Values estimated by a neural network for real and hypothetical materials

cubic YZn₁₃ [Fm3̄c] by ML-r2SCAN -> absorption of a small sphere in water (700 to 1350 nm) 2.95 μm²/μm³
cubic Be₂OsTi [Fm3̄m] by ML-r2SCAN -> absorption of a small sphere in water (700 to 1350 nm) 5.09 μm²/μm³
YAu2Zn6 [P4/mmm] by ML-r2SCAN -> absorption of a small sphere in water (700 to 1350 nm) 3.62 μm²/μm³
orthorhombic AsCuSc₂ [Amm2] by ML-r2SCAN -> absorption of a small sphere in water (700 to 1350 nm) 8.37 μm²/μm³
Ti3W13 [I-43d] by ML-r2SCAN -> absorption of a small sphere in water (700 to 1350 nm) 4.04 μm²/μm³
tetragonal As₄Pd [P4/nbm] by ML-r2SCAN+rVV10 -> absorption of a small sphere in water (700 to 1350 nm) 5.30 μm²/μm³
orthorhombic BiCGeY₄ [Cmcm] by ML-r2SCAN -> absorption of a small sphere in water (700 to 1350 nm) 7.02 μm²/μm³
tetragonal AuGa₉Pd₂₂Sb₃ [I4/mmm] by ML-r2SCAN -> absorption of a small sphere in water (700 to 1350 nm) 4.39 μm²/μm³
monoclinic NiSe₃Te₆Ti₄ [Pm] by ML-r2SCAN+rVV10 -> absorption of a small sphere in water (700 to 1350 nm) 6.54 μm²/μm³
rhombohedral CInTi₂ [R3̄m] by ML-r2SCAN -> absorption of a small sphere in water (700 to 1350 nm) 4.97 μm²/μm³
triclinic Cu₂Ge [P1̄] by ML-r2SCAN -> absorption of a small sphere in water (700 to 1350 nm) 3.33 μm²/μm³
orthorhombic Cu₆Ga₆Y [Immm] by ML-r2SCAN -> absorption of a small sphere in water (700 to 1350 nm) 4.50 μm²/μm³
hexagonal Fe₆GeIn [P6̄m2] by ML-r2SCAN -> absorption of a small sphere in water (700 to 1350 nm) 5.27 μm²/μm³
orthorhombic Ga₃Ge₂InLa₃ [Amm2] by ML-r2SCAN -> absorption of a small sphere in water (700 to 1350 nm) 3.72 μm²/μm³
ZrAg3Au4 [P4/mmm] by ML-r2SCAN -> absorption of a small sphere in water (700 to 1350 nm) 4.10 μm²/μm³
tetragonal CGe₂Sm₂Y₂ [I4/mmm] by ML-r2SCAN -> absorption of a small sphere in water (700 to 1350 nm) 4.76 μm²/μm³
tetragonal Ni₄PdTc₄ [I4/mmm] by ML-r2SCAN -> absorption of a small sphere in water (700 to 1350 nm) 2.24 μm²/μm³
tetragonal AlSr₅Zn₄ [P4/mmm] by ML-r2SCAN -> absorption of a small sphere in water (700 to 1350 nm) 7.93 μm²/μm³
tetragonal AgF₂O₂Ra₂ [I4̄m2] by ML-r2SCAN -> absorption of a small sphere in water (700 to 1350 nm) 17.3 μm²/μm³
Y3Au4Ga2 [C2/m] by ML-r2SCAN -> absorption of a small sphere in water (700 to 1350 nm) 5.62 μm²/μm³
orthorhombic Al₆Ni₆Th [Immm] by ML-r2SCAN -> absorption of a small sphere in water (700 to 1350 nm) 5.01 μm²/μm³
orthorhombic GeSb₄Se₁₃Th₆ [Cmm2] by ML-r2SCAN -> absorption of a small sphere in water (700 to 1350 nm) 5.97 μm²/μm³
SrPdSn2 [R-3m] by ML-r2SCAN -> absorption of a small sphere in water (700 to 1350 nm) 7.85 μm²/μm³
orthorhombic Ga₄Sc₃ [Immm] by ML-r2SCAN -> absorption of a small sphere in water (700 to 1350 nm) 6.17 μm²/μm³
tetragonal AgAl₆La₂Pb₃Pt [P4/mmm] by ML-r2SCAN -> absorption of a small sphere in water (700 to 1350 nm) 4.97 μm²/μm³
rhombohedral Mn₃Sn₂Te₂ [R3̄m] by ML-r2SCAN -> absorption of a small sphere in water (700 to 1350 nm) 5.58 μm²/μm³
Y2In3Pt [R-3m] by ML-r2SCAN -> absorption of a small sphere in water (700 to 1350 nm) 5.91 μm²/μm³
trigonal Ge₂La₄RhRu₃Si₄ [P3m1] by ML-r2SCAN -> absorption of a small sphere in water (700 to 1350 nm) 6.13 μm²/μm³
orthorhombic BTeV₃ [Cmcm] by ML-r2SCAN -> absorption of a small sphere in water (700 to 1350 nm) 4.65 μm²/μm³
cubic Bi₂Rh₃S₂ [I2₁3] by ML-r2SCAN -> absorption of a small sphere in water (700 to 1350 nm) 5.33 μm²/μm³
tetragonal AlSc₃Si₂ [P4/mmm] by ML-r2SCAN -> absorption of a small sphere in water (700 to 1350 nm) 5.18 μm²/μm³
CeZn3 [Pnma] by ML-r2SCAN -> absorption of a small sphere in water (700 to 1350 nm) 4.64 μm²/μm³